About these data: all values are estimated by a machine-learned model of the named method and are neither calculated nor measured. Some random noise has been added.

Surrogate r2SCAN interfacial work of separation (both surfaces relaxed, impurity retained by the one that binds it more strongly) for a film of V(110) on NaF(001) (rock salt structure) with an amount of N equivalent to 2/3 ML at the interface (remark: not checked against measurements): 0.63 J/m2.
For an interface holding F impurities at 1.1e15 cm⁻² between NiAl(110) and CuAl2-type Ni2B(112) (remark: this method has passed no lab check, and failed one on pairs that react), the relaxed work of adhesion expected from surrogate r2SCAN+rVV10 is 0.96 J/m².
If surrogate r2SCAN+rVV10 is used for Al(111) on V-ended VB2(0001) (aluminium diboride structure) with 11.4 atoms/nm² of H trapped beneath the film (remark: this method has passed no lab check, and failed one on pairs that react), the resulting relaxed separation energy per unit area is 1.70 J/m².
Result for the Pt3Sn(111)/V-ended aluminium diboride-type VB2(0001) boundary decorated with Al impurities at 3.0e14 cm⁻² (remark: this method has passed no lab check, and failed one on pairs that react), surrogate r2SCAN+rVV10 level, relaxed separation work: 4.38 J/m2.
When the Os(0001)/B-ended TiB2(0001) (aluminium diboride structure) stack with Cl at 0.56 monolayer coverage between the layers (remark: this method has passed no lab check, and failed one on pairs that react) is treated with surrogate r2SCAN+rVV10, the relaxed film-substrate work of separation is 0.9 J/m2.
The surrogate r2SCAN+rVV10 prediction for the relaxed interfacial work of separation of an overlayer of RuAl(110) on ReB2(11-20) (rhenium diboride structure) with 6.7e14 atoms/cm² of O at the buried interface (remark: this method has passed no lab check, and failed one on pairs that react) is 3.2 J/m2.
